# A fitted model's guesses for possibly hypothetical materials (not simulated directly)

Task: estimate the ML-r2SCAN result for the largely disordered WMg/ZrO2 interface, with 4.5 O/nm² at the interface (remark: a learned potential made the glass).
Answer: unrelaxed work of adhesion 3.78 J/m^2

Q: What does ML-r2SCAN+rVV10 give for glassy Ga19In6Te75 (remark: a learned potential made the glass)?
A: The energy of formation is -0.14 eV per atom.